the Nb2C (01−12)/Ag (111) interface was studied in ML-r2SCAN+rVV10 (remark: this method failed a lab check), where its work of separation equals 2.5 J/m^2.